Estimates for ideal, clean interfaces

1. YSi(111)/Ho(101̄0) junction: estimated r2SCAN+rVV10 interfacial work of separation 2.26 J/m2
2. Fddd RuAl2(111) on F-43m GaSb(110): estimated r2SCAN+rVV10 interfacial work of separation 1.43 J/m2
3. Bi(011̄2)/Ti₃Se₄(101̄0) junction: estimated r2SCAN+rVV10 interfacial work of separation 0.91 J/m2
4. B-terminated YB₂(0001) with an Os(0001) overlayer: estimated r2SCAN+rVV10 (remark: this method has passed no lab check, and failed one on pairs that react) interfacial work of separation 5.91 J/m2
5. Zr₅Si₃(0001)/FeCo(110) junction: estimated r2SCAN+rVV10 interfacial work of separation 3.81 J/m2
6. NbGe₂(101̄0)/TaS₂(0001) junction: estimated r2SCAN+rVV10 interfacial work of separation 1.63 J/m2
7. BaNb₇O₉(001)/Ag(110) junction: estimated r2SCAN+rVV10 interfacial work of separation 1.06 J/m2
8. TiH₂(101)/Tl(101̄1) junction: estimated r2SCAN+rVV10 interfacial work of separation 0.94 J/m2
9. TaP(101)/CdCN₂(112̄0) junction: estimated r2SCAN+rVV10 (remark: this method failed a lab check: work of separation) interfacial work of separation 1.26 J/m2
10. Pt₂Si(112)/K₂SO₄(100) junction: estimated r2SCAN+rVV10 (remark: this method failed a lab check: work of separation) interfacial work of separation 0.34 J/m2
11. YSi(111) with an Ag(001) overlayer: estimated r2SCAN+rVV10 (remark: this method has passed no lab check, and failed one on pairs that react) interfacial work of separation 1.84 J/m2
12. Mo₃Si(110)/Hf₅Al₃N(101̄0) junction: estimated r2SCAN+rVV10 interfacial work of separation 4.24 J/m2